Estimated by a model fitted to DFT

hafnium oxide [No. 29], Cu_Hf–Ta_Hf by surrogate HSE06 → association energy for (Cu_Hf–Ta_Hf)^{••} from Cu_Hf^{•} + Ta_Hf^{•} (positive means attraction) 0.17 eV
beta-Ga2O3 [C2/m], Ba on Ga's site next to In on Ga's site by ML-HSE06 → association energy for (Ba_Ga–In_Ga)^{×} from Ba_Ga^{×} + In_Ga^{×} (positive means attraction) 0.06 eV
4H-silicon carbide, V_C–F_i by surrogate HSE06 → association energy for (V_C–F_i)′ from V_C^{×} + F_i′ (positive means attraction) 1.97 eV